compound	space group	method	remark	estimated derivative of the band gap with respect to ln V [eV]
La2ZnZrO6 (lanthanum zinc zirconium oxide)	R-3, no. 148	ML-DFT (r2SCAN)	-	1.85
CuAl3O6 (copper aluminum oxide)	P-3m1, no. 164	ML-DFT (r2SCAN)	-	-1.91
BaZn3O4 (barium zinc oxide)	Pmc21, no. 26	ML-DFT (r2SCAN)	-	-1.55
ordered LiAs0.5P0.5	P21/c, no. 14	ML-r2SCAN+rVV10	-	1.52
C2H10GeCl4N2	P21/c, no. 14	ML-r2SCAN+rVV10	-	0.81
Tl2LaBr5 (thallium lanthanum bromide)	Pnma, no. 62	ML-r2SCAN+rVV10	-	2.09
C16H12Br2HgN4O2	P-1, no. 2	ML-r2SCAN+rVV10	-	1.57
RbMnC4	P21/c	ML-r2SCAN+U	-	1.21
Mo1 O5 S1	P4/n, no. 85	ML-DFT (r2SCAN)	-	0.61
O7 P2 Zn2	C2/c, no. 15	ML-DFT (r2SCAN)	-	-4.36
Ga1 O6 Te1 Y1	P21, no. 4	ML-DFT (r2SCAN)	-	-7.54
La4MgNi3O16 (lanthanum magnesium nickel oxide)	Pm, no. 6	ML-r2SCAN+U	-	1.13
CdAl4As4S	P1	ML-r2SCAN+rVV10	-	-1.19
MgMnFe4O8 (magnesium manganese iron oxide)	F-43m, no. 216	ML-r2SCAN+U	-	2.95
pyrite-type ZnO2	-	ML-DFT (r2SCAN)	-	-2.27
W(BS3)2	C2/m	ML-r2SCAN+rVV10	-	1.52
BiCu16B15Se32	I-4	ML-DFT (r2SCAN)	-	-0.66
B15 Cl4 H13 N3 Sn1	Imm2, no. 44	ML-r2SCAN+rVV10	-	1.52
H5 P9 Si4 Zn1	P21/c, no. 14	ML-r2SCAN+rVV10	-	2.25
C4H6N6O	Pnma, no. 62	ML-r2SCAN+rVV10	-	1.57
YCoF6 (yttrium cobalt fluoride)	Fm-3m, no. 225	ML-r2SCAN+U	-	-1.75
SrTlInS3 (strontium thallium indium sulfide)	P21/m, no. 11	ML-DFT (r2SCAN)	-	0.43
FeMoF6 (iron molybdenum fluoride)	R-3, no. 148	ML-r2SCAN+U	-	-0.12
Na8Pd4TeS7	Cm	ML-DFT (r2SCAN)	-	-0.23
Ge2Te3	C2/c	ML-r2SCAN+rVV10	-	3.77
CsKGa2O4	Pbca	ML-DFT (r2SCAN)	-	-4.94
At3 Ca6 Ga8 I16 K6	P-1, no. 2	ML-r2SCAN+rVV10	-	1.18
Cu3 Gd6 Ir1 O16 Sr2	C2/m, no. 12	ML-DFT (r2SCAN)	-	0.28
Zn2Al2O5	I212121	ML-DFT (r2SCAN)	-	-5.06
Ga2Te3	C2/c	ML-r2SCAN+rVV10	-	1.83
BaRaTiS4 (barium radium titanium sulfide)	P21/m, no. 11	ML-r2SCAN+rVV10	-	1.22
O11 Pr2 Se4	C2/c, no. 15	ML-DFT (r2SCAN)	4f levels left out	0.29